Surrogate-model predictions for real and hypothetical materials (not first-principles results).

When BiBaRb in F-43m (temperature: 300) is calculated with ML-DFT-r2SCAN, the average lattice thermal conductivity κ_L at 300 K without isotope scattering (Boltzmann transport equation, r2SCAN) is 1.41 W/mK. When MgSmCsSe3 in R-3m (at 300 K) is calculated with ML-r2SCAN+rVV10, the k_L (no isotope scattering) is 1.92 W/mK. When DyInS3 in Fddd (temperature: 300) is calculated with ML-DFT-r2SCAN, the average lattice thermal conductivity κ_L at 300 K without isotope scattering (Boltzmann transport equation, r2SCAN) is 1.92 W/mK. When LaSr3As3 in P213 (at 300 K) is calculated with ML-DFT-r2SCAN, the k_L (no isotope scattering) is 1.43 W/mK. We ran ML-r2SCAN+U+rVV10 on Ca2Sr4SeS2O3 in C2/m (at 300 K) and found that its k_L (no isotope scattering) is 4.3 W/mK. We ran ML-DFT-r2SCAN on C16H12Ca3N2O16 in P-1 and found that its average lattice thermal conductivity κ_L at 300 K without isotope scattering (Boltzmann transport equation, r2SCAN) is 1.70 W/mK. When Gd2CaO4 in Pnma (temperature: 300) is calculated with ML-DFT-r2SCAN, the average lattice thermal conductivity κ_L at 300 K without isotope scattering (Boltzmann transport equation, r2SCAN) is 2.13 W/mK. We ran ML-DFT-r2SCAN on Sc7YB2S15 in P31m (temperature: 300) and found that its average lattice thermal conductivity κ_L at 300 K without isotope scattering (Boltzmann transport equation, r2SCAN) is 2.73 W/mK.